According to ML-r2SCAN+rVV10 with HSE06 band edges, the tetragonal Ba2ZrO4(001)/rhombohedral RbTbSe2(0001) heterojunction (remark: 4f levels left out) has a valence offset (film less substrate) of -2.47 eV.
According to ML-r2SCAN with HSE06's shift, amorphous Ta51Si49 oxynitride with 62% N (remark: a learned potential made the glass; this method failed a lab check) has a predicted Tauc gap of 3.31 eV.
At the ML-r2SCAN+rVV10 with HSE06 band edges level, the anti-ThCr2Si2-type Gd2BiO2(001)/cubic BaZrO3(100) contact (remark: this method failed a lab check; 4f levels left out) shows an electron barrier of 0.27 eV.
At the ML-DD-RSH-CAM level, antisite Ca on the N sublattice in SrCa4Ge2N6 (space group Pbcn) (remark: further charges may be stable) shows a transition level above valence band (0/-1) of 2.92 eV.
According to ML-DFT-r2SCAN, V2Mo2H (space group P-4m2) has a bulk modulus of 229 GPa.
At the ML model of a dielectric-dependent hybrid + SOC level, the junction between NaTaO3 and K0.5Ag0.5NbO3 on a (001) LaScO3 substrate (remark: this method failed a lab check) shows a hole barrier from the first layer into the second of -0.39 eV.
At the ML-DFT-r2SCAN level, LaZnAsO (space group C2) shows a hole mass of 0.48 m_e.
At the ML-DFT-r2SCAN level, Ga2GeO5 (space group Cmcm) shows a static dielectric constant of 17.0.
According to an ML model of a dielectric-dependent hybrid + SOC, the junction between La0.5Y0.5ScO3 and Sr0.5Ca0.5Zr0.5Hf0.5O3 on a (001) SrTiO3 substrate (remark: this method failed a lab check) has a hole barrier from the first layer into the second of 0.58 eV.
According to ML-DFT-r2SCAN, C16H8N4Se (space group P21) (remark: without LO-TO splitting) has a highest zone-center phonon of 3157 cm⁻¹.
According to ML-r2SCAN+rVV10, a K2SnSe2(01-18) slab (space group R-3m) has a surface energy of 0.25 J/m².
According to ML-DFT-r2SCAN, Sr4SnP (space group P4/mmm) has a predicted band gap of 0.00 eV.